Estimates for ideal, clean interfaces

{"compound": "Pm-3m HoTl(100) on P-62m Pd2Si(11-21)", "method": "estimated r2SCAN+rVV10", "separation work [J/m^2]": 3.18}
{"compound": "zircon-type NbBO4(100)/hexagonal GaN(10-10) interface", "method": "estimated r2SCAN+rVV10", "separation work [J/m^2]": 0.93}
{"compound": "hexagonal SrPd5(0001)/antifluorite Ir2P(110) interface", "method": "estimated r2SCAN+rVV10", "separation work [J/m^2]": 3.46}
{"compound": "I4/mmm BaO2(001) on R-3 La4Ti3O12(10-14)", "method": "estimated r2SCAN+rVV10", "separation work [J/m^2]": 0.75}